Tl2ReBr4Cl2 in C2/m was studied in ML-r2SCAN+rVV10, where its effective mass (holes) equals 2.51 m0. Within ML-r2SCAN+rVV10, the interface between Sb(0001) and BaWO4(001) (remark: this method failed a lab check) is found to have an interfacial cleavage energy of 0.27 J m-2. Within ML-r2SCAN+rVV10, amorphous Al61Hf39 oxynitride with 23% N (remark: a learned potential made the glass) is found to have a formation energy per atom of -2.94 eV atom⁻¹. Within ML-r2SCAN+U, CrTeAsW5S18O4 in No. 147 (remark: without LO-TO splitting) is found to have a highest Γ-point phonon frequency of 711 cm-1. Within ML-HSE06 + spin-orbit coupling, the Al0.9375In0.0625As–Zn0.25Cd0.25Mg0.5S heterointerface, (110) orientation, at the in-plane lattice constant of GaAs (remark: this method failed a lab check) is found to have a ΔEv (In0.0625Al0.9375As relative to Zn0.25Cd0.25Mg0.5S) of 1.72 eV. Within ML-r2SCAN, Fe2P on a Si(001) substrate, with segregated Ti is found to have a specific interface energy γi of 1.38 J m-2. Ca2SnZn4Rh3 in No. 115 was studied in ML-r2SCAN, where its plasma energy ħω_p equals 4.15 eV. CaSnF6 in No. 148 was studied in ML-r2SCAN, where its average electron effective mass equals 0.74 m0. A neutral vacant carbon site in C10H12F2CuBr4O2 in No. 2 (carbon chemical potential at its upper limit) was studied in ML-r2SCAN+rVV10, where its defect formation energy equals 0.28 eV. Within ML-r2SCAN+rVV10 with HSE06 band edges, AuSn(10-11) [P6_3/mmc] deposited on CuBr(110) [F-43m] (remark: this method failed a lab check) is found to have a ΦBn of 1.33 eV. Within ML-r2SCAN, LiB2TaO6 in No. 146 is found to have a ΔEf of -2.72 eV atom⁻¹. non-crystalline ZnO-WO3-GeO2 (22 mol% WO3 and 21 mol% GeO2, balance ZnO) was studied in ML-r2SCAN with HSE06's shift (remark: a learned potential made the glass; this method failed a lab check), where its predicted optical band gap (Tauc) equals 4.02 eV. Mg2As2Te2S3 in P-3m1 was studied in ML-r2SCAN+rVV10, where its modulus of rigidity (G) equals 27.2 GPa. Pt3Te4(0001) [R-3m] deposited on SnO2(101) [P4_2/mnm] was studied in ML-r2SCAN+rVV10 with HSE06 band edges (remark: this method failed a lab check), where its ΦBn equals 0.05 eV. Within ML-r2SCAN, Cu2NiInS4 in No. 121 is found to have a modulus of rigidity (G) of 25.4 GPa. TlBiCr2O8 in P-3 was studied in ML-HSE06, where its electronic contribution to the dielectric constant equals 3.95.